# Predictions of a model fitted to DFT for real and hypothetical materials (not simulated directly)

| Compound | Symmetry | Case | Functional | Remark | Result |
|---|---|---|---|---|---|
| tetragonal B3 C1 Cu2 Er3 Pd9 | P4mm | - | ML-DFT-r2SCAN | - | formation enthalpy -0.58 eV atom⁻¹ |
| single-layer GeSe in contact with HfTe2 | - | - | ML-r2SCAN+rVV10 | - | unrelaxed separation energy per unit area 0.31 J m-2 |
| tetragonal Al2 B2 Co5 Ga1 | P4/mbm | (110) surface | ML-DFT-r2SCAN | - | E_vac − EF 4.65 eV |
| cubic C7 Mo8 | P4_332 | neutral molybdenum vacancy defect, Mo-rich growth conditions | ML-DFT-r2SCAN | - | defect formation energy 2.06 eV |
| amorphous Si19.5Sr16.5Zr7.4O29.5N27.2 | - | - | ML-r2SCAN+rVV10 | a learned potential made the glass | volumetric mass density 4.01 g/cc |
| Ga2CuTiTe5 | Cmc21 | - | ML-DFT-r2SCAN | without LO-TO splitting | top zone-centre optical mode 261 1/cm |
| AgPdKF6 | P63/mmc | - | ML-DFT-r2SCAN | - | effective mass of holes 8.7 m_e |
| monoclinic Ag6 Ga1 In3 O12 Rh2 | P2_1/m | temperature: 300 K | ML-DFT-r2SCAN | - | lattice contribution to thermal conductivity in the isotopically pure limit 12.2 W/mK |
| monoclinic Rb3 Sb1 Te3 | P2_1/c | - | ML-r2SCAN+rVV10 | - | average LTC at 300 K excluding isotope scattering, from r2SCAN Boltzmann transport calculations 0.270 W/mK |
| orthorhombic Rh1 Si1 Sr2 | Amm2 | - | ML-DFT-r2SCAN | - | shear modulus 18.0 GPa |
| β-Al0.25In0.5Ga1.25O3/β-In0.25Ga1.75O3 heterojunction grown on β-LuInO3(010) | - | - | an ML model of a dielectric-dependent hybrid + spin-orbit coupling | this method failed a lab check | conduction-band offset (β-In0.25Ga1.75O3 minus β-Al0.25In0.5Ga1.25O3) -0.04 eV |
| monoclinic Ba1 Ge1 O5 Ru1 | C2/c | (011) surface, from the bulk band edges | ML-DFT-HSE06 | - | ionization potential 5.31 eV |